Q: What does ML-r2SCAN+rVV10 give for Cs2MgTeS4 (I4/mcm)?
A: The compression modulus is 22.1 GPa.

Task: estimate the ML-HSE06 result for a BNbO₄(131) slab (C2/m, monoclinic) (from the bulk band edges).
Answer: valence band maximum below the vacuum level 8.59 eV

Task: estimate the ML-r2SCAN+rVV10 result for NaRh₄S₃Br (P1̄, triclinic).
Answer: compression modulus 75 GPa

Task: estimate the ML-r2SCAN with HSE06 band edges result for Li_{Hg} in Mg₉Cd₄Hg₂Te₁₅ (P4̄m2, tetragonal) (remark: further charges may be stable).
Answer: charge-state transition level (0/-) referenced to the VBM 0.17 eV

Q: What does ML-r2SCAN give for a MnS(112̄0) slab (R3m, rhombohedral)?
A: The E_surf is 0.63 J m-2.

Task: estimate the ML-r2SCAN result for MgRh₄Zn₂In (P4/mmm, tetragonal).
Answer: modulus of rigidity 80 GPa

Task: estimate the ML-r2SCAN+rVV10 with HSE06 band edges result for 1L-MoSe₂ on a ZrC (100) electrode (remark: this method failed a lab check).
Answer: E_c − E_F at the interface 0.34 eV

Q: What does ML-r2SCAN give for K₂BrF₇ (C2/c, monoclinic)?
A: The estimated bandgap energy is 3.60 eV.